# Predictions of a model fitted to DFT for materials that may not exist

tetragonal LaSc2Rh(111) slab in P4/mmm by ML-r2SCAN meta-GGA -> work function Φ 3.22 eV
KI(110) [Fm-3m] grown on Ca3VN3(100) [Cmcm] by ML-r2SCAN+rVV10 with HSE06 band edges -> ΔE_v (KI relative to Ca3VN3) -2.91 eV
trigonal MgAl2Cu11AgO18 in P-3m1 by ML-r2SCAN meta-GGA -> shear modulus 57 GPa
hexagonal LuCa2Ga(10-12) slab in P6_3/mmc by ML-r2SCAN meta-GGA -> work function Φ 2.87 eV